germanium monosulfide [Fddd, orthorhombic] by ML-r2SCAN+rVV10 → estimated spin-orbit-corrected direct band-gap energy 0.69 eV
Sr2MgGeTe2O2 [C2, monoclinic] by ML-GW (G0W0 from r2SCAN) → estimated spin-orbit-corrected direct band-gap energy 2.72 eV
Tl2Ag3Mo5As5S5 [Pm, monoclinic] by ML-r2SCAN+rVV10 → estimated spin-orbit-corrected direct band-gap energy 0.51 eV
BiMn2AlS4 [I-42m, tetragonal] by ML-HSE06 → estimated spin-orbit-corrected direct band-gap energy 1.55 eV
BiIrS [R-3, rhombohedral] by ML-r2SCAN → estimated spin-orbit-corrected direct band-gap energy 0.94 eV
K3GaPo2Te2Pb [P-1, triclinic] by ML-HSE06 → estimated spin-orbit-corrected direct band-gap energy 1.21 eV
K3IrCl6 [P2_1/c, monoclinic] by ML-r2SCAN+rVV10 → estimated spin-orbit-corrected direct band-gap energy 2.26 eV
CsLaCaTe3 [Cmcm] by ML-HSE06 → estimated spin-orbit-corrected direct band-gap energy 2.41 eV
ordered RbBa0.5Sr1.5IO6 [P1, triclinic] by ML-HSE06 → estimated spin-orbit-corrected direct band-gap energy 4.44 eV
LaYH2I4 [P-6m2, hexagonal] by ML-r2SCAN+rVV10 → estimated spin-orbit-corrected direct band-gap energy 3.04 eV
KHgAlF6 [Imma, orthorhombic] by ML-HSE06 → estimated spin-orbit-corrected direct band-gap energy 4.62 eV
Tl2CeBr6 [R-3, rhombohedral] by ML-r2SCAN+rVV10 → estimated spin-orbit-corrected direct band-gap energy 1.22 eV
Y4AlSbS9 [Aea2] by ML-r2SCAN → estimated spin-orbit-corrected direct band-gap energy 2.66 eV
K3LaAc2Te6 [C2/m, monoclinic] by ML-r2SCAN+rVV10 → estimated spin-orbit-corrected direct band-gap energy 2.15 eV
Na2SnGe3O9 [P6_3/m, hexagonal] by ML-r2SCAN → estimated spin-orbit-corrected direct band-gap energy 3.66 eV
Li2Pb3F8 [C2/m, monoclinic] by ML-r2SCAN+rVV10 → estimated spin-orbit-corrected direct band-gap energy 4.25 eV
C6H8AgBrN2 [P-1] by ML-r2SCAN+rVV10 → estimated spin-orbit-corrected direct band-gap energy 3.00 eV
CoSnTe [Pbca] by ML-HSE06 → estimated spin-orbit-corrected direct band-gap energy 0.67 eV
NaICl6 [C2/m, monoclinic] by ML-r2SCAN+rVV10 → estimated spin-orbit-corrected direct band-gap energy 2.32 eV
NbHTeS [R3m, rhombohedral] by ML-HSE06 → estimated spin-orbit-corrected direct band-gap energy 2.28 eV
CsInTe2 [I4/mcm] by ML-r2SCAN+rVV10 → estimated spin-orbit-corrected direct band-gap energy 1.73 eV
CsNaSeCl6 [P312] by ML-HSE06 → estimated spin-orbit-corrected direct band-gap energy 3.72 eV
CaZr2O2(PO4)2 [Fddd] by ML-HSE06 → estimated spin-orbit-corrected direct band-gap energy 5.96 eV
BaTa2N4 [Cmcm, orthorhombic] by ML-HSE06 → estimated spin-orbit-corrected direct band-gap energy 1.18 eV